# Neural-network predictions for real and hypothetical materials (not first-principles results)

compound; symmetry; system; functional; result
zinc hafnium nitride Zn2Hf4N3; No. 164; (0001) surface plane; ML-RPBE; ΔE_O (RPBE) -0.28 eV
magnesium aluminum boride Mg2AlB5; No. 166; (01-12) surface plane; an ML model of the study of adsorption in HSE06 (starting from r2SCAN's structures); E_ads(O) from HSE06 -1.90 eV
SmCr4In8; I4/mmm; (101) surface; an ML model of the study of adsorption in HSE06+D4 (starting from r2SCAN+rVV10's structures); adsorption energy E_ads of CO calculated using HSE06 with the D4 dispersion correction -1.41 eV
PaRh2Ga2Al2; R-3m; (0001) surface; ML-RPBE; ΔE_O (RPBE) -1.31 eV
lanthanum manganese thorium sulfide LaMn6ThS8; No. 200; (211) surface plane; ML-RPBE; RPBE-calculated adsorption energy E_ads for CO -0.95 eV
GeNb3S6 (11-20); No. 193; -; ML-RPBE; ΔE_N (RPBE) 0.02 eV
magnesium zirconium titanium nitride MgZr2Ti7N6; No. 5; (20-1) surface plane; an ML model of the study of adsorption in HSE06+D4 (starting from r2SCAN's structures); adsorption energy E_ads of OH calculated using HSE06 with the D4 dispersion correction -2.54 eV
lanthanum americium scandium nitride LaAm3Sc8N6; No. 65; (010) surface plane; ML-r2SCAN; r2SCAN E_ad(H2O) -1.02 eV
FeRu intermetallic; No. 59; (100) surface plane; an ML model of the study of adsorption in HSE06 (starting from r2SCAN's structures); E_ads(H) from HSE06 -0.78 eV
Zn4Ag3Pd21Pt4 intermetallic; No. 123; (101) surface plane; ML-r2SCAN; energy of hydrogen adsorption with the regularized-restored SCAN (r²SCAN) functional -0.66 eV
ZnTi3Cu4 intermetallic; No. 166; (01-15) surface plane; ML-r2SCAN; energy of oxygen adsorption with the regularized-restored SCAN (r²SCAN) functional -2.91 eV
LiNiCo2; Cmmm; (010) surface; an ML model of the study of adsorption in HSE06+D4 (starting from r2SCAN's structures); ΔE_ads of N (HSE06-D4) -0.69 eV